# Estimates from a network trained on simulations for real and hypothetical materials (not calculations)

ML-DD-RSH-CAM gives a S-site vacancy (VS) in hexagonal Bi16SeS7O16 [P63/mmc, no. 194] (remark: further charges may be stable) a charge-state transition level (+1/0) referenced to the VBM of 1.86 eV.

ML-r2SCAN+rVV10 predicts that Tl(0001) on Mo-ended Mo3Si(001) (A15 structure) (remark: this method failed a lab check) has a W_sep of 1.86 J/m².

ML-r2SCAN predicts that rhombohedral InCr3Re2Se8 [R-3m, no. 166] has a free-carrier plasma frequency of 0.96 eV.

ML-r2SCAN+rVV10 gives triclinic F20H15ClHf2O [P-1, no. 2] an electron effective mass m* of 13.9 m0.

ML-r2SCAN+rVV10 predicts that amorphous Si80C15N5 at 2.834 g/cm³ (remark: a learned potential made the glass) has an elastic modulus of 174 GPa.

ML-r2SCAN predicts that the (Sc_Pt + Pt_Sc) defect complex in tetragonal Sc5Pt2Bi [I4/mcm, no. 140] (charge: 0) has an energy required to interchange two atoms on nearby lattice sites of 2.19 eV.

ML-r2SCAN+rVV10 with HSE06 band edges gives 1L ZrSe2/IrTe2 (remark: this method failed a lab check) an n-type Schottky barrier height of 0.26 eV.

ML-r2SCAN+rVV10 with HSE06 band edges predicts that R-3m PtCoO2(01-12) on Fm-3m SnF3(100) (remark: this method failed a lab check) has an n-type Schottky barrier height of 1.37 eV.